Surrogate-model predictions

- HgIn(10-14)/As$_2$Te$_3$(001): ML-r2SCAN+rVV10 (remark: this method failed a lab check: work of separation) work of separation 0.67 J/m²
- Na(100)/β-W(100): ML-r2SCAN+rVV10 work of separation 1.52 J/m²
- Fdd2 Y3Ge5(010) on Fm-3m Al(100): ML-r2SCAN+rVV10 work of separation 1.62 J/m²
- Hf$_3$Si$_2$(100)/Ta(110): ML-r2SCAN+rVV10 work of separation 3.82 J/m²
- Cu(111) on an InTaO$_4$(−111) substrate: ML-r2SCAN+rVV10 (remark: this method failed a lab check: a work of adhesion's change between two substrates) work of separation 1.11 J/m²
- F-43m ScNiBi(110) on Immm Rb2PtS2(001): ML-r2SCAN+rVV10 work of separation 0.36 J/m²
- Lu(0001)/YGe$_3$(001): ML-r2SCAN+rVV10 work of separation 2.66 J/m²
- TbZn(111)/SiC(110) (F-43m): ML-r2SCAN+rVV10 (remark: this method failed a lab check: work of separation) work of separation 3.17 J/m²
- Tl(0001) on TiSi2(001) (C49 structure): ML-r2SCAN+rVV10 (remark: this method has passed no lab check, and failed one on pairs that react) work of separation 1.16 J/m²
- ZrN(100)/Na$_2$HgO$_2$(110): ML-r2SCAN+rVV10 (remark: this method failed a lab check: work of separation) work of separation 3.03 J/m²
- Zr$_3$O(0001)/GaS(0001): ML-r2SCAN+rVV10 (remark: this method failed a lab check: work of separation) work of separation 1.75 J/m²
- CuBS$_2$(110)/MgGeAs$_2$(110): ML-r2SCAN+rVV10 work of separation 0.39 J/m²